Surrogate-model predictions

Q: What does ML-estimated r2SCAN+rVV10 give for I-4 Cu2ZnSnSe4(100) on I-42d AgGaS2(101)?
A: The work of separation (WoS) is 0.9 J m-2.

Q: What does ML-estimated r2SCAN+rVV10 give for cubic ScPt(110) covered by orthorhombic Cu₃Al(001)?
A: The work of separation (WoS) is 2.7 J m-2.

Q: What does ML-estimated r2SCAN+rVV10 give for Na(110) on scheelite-type CaMoO₄(112) (remark: this method failed a lab check: a work of adhesion's change between two substrates)?
A: The interfacial cleavage energy is 0.7 J m-2.

Task: estimate the ML-estimated r2SCAN+rVV10 result for cubic LiAlSi(100) covered by cubic BeTe(110).
Answer: work of separation (WoS) 0.9 J m-2

Q: What does ML-estimated r2SCAN+rVV10 give for hexagonal Pd₂Ge(101̄0) covered by cubic Co₂MnAl(111)?
A: The work of separation (WoS) is 3.9 J m-2.

Task: estimate the ML-estimated r2SCAN+rVV10 result for orthorhombic Li₃PO₄(101) covered by cubic ScSb(100) (remark: this method failed a lab check: work of separation).
Answer: work of separation (WoS) 0.5 J m-2

Task: estimate the ML-estimated r2SCAN+rVV10 result for tetragonal CaHBr(001) covered by cubic ThSe(100) (remark: this method failed a lab check: work of separation).
Answer: work of separation (WoS) 0.3 J m-2

Task: estimate the ML-estimated r2SCAN+rVV10 result for monoclinic PbTi₃O₇(100) covered by cubic TiIr₃(110) (remark: this method failed a lab check: work of separation).
Answer: work of separation (WoS) 2 J m-2

Q: What does ML-estimated r2SCAN+rVV10 give for cubic TmTl(100) covered by hexagonal NbGe₂(101̄0)?
A: The work of separation (WoS) is 3.1 J m-2.

Q: What does ML-estimated r2SCAN+rVV10 give for cubic DyNiSb(100) covered by tetragonal TiAlN₂(001) [rock salt (100)] (remark: this method failed a lab check: work of separation)?
A: The work of separation (WoS) is 2.2 J m-2.

Q: What does ML-estimated r2SCAN+rVV10 give for tetragonal CaWO₄(101) covered by hexagonal Lu(101̄1) (remark: this method failed a lab check: work of separation)?
A: The work of separation (WoS) is 1.5 J m-2.

Q: What does ML-estimated r2SCAN+rVV10 give for cubic NdMg₂(110) covered by monoclinic Pt₆Si₅(001)?
A: The work of separation (WoS) is 3.3 J m-2.

Q: What does ML-estimated r2SCAN+rVV10 give for cubic Rb₂PtCl₆(100) covered by cubic LaTe(100) (remark: this method failed a lab check: work of separation)?
A: The work of separation (WoS) is 0.3 J m-2.

Q: What does ML-estimated r2SCAN+rVV10 give for P-3m1 Zr5Te6(10-10) on Cmcm ScSi(010)?
A: The work of separation (WoS) is 1.3 J m-2.

Q: What does ML-estimated r2SCAN+rVV10 give for trigonal InSiTe₃(0001) covered by rhombohedral RbHoS₂(0001)?
A: The work of separation (WoS) is 0.3 J m-2.

Task: estimate the ML-estimated r2SCAN+rVV10 result for orthorhombic LaGaO₃(100) covered by cubic BP(110).
Answer: work of separation (WoS) 2 J m-2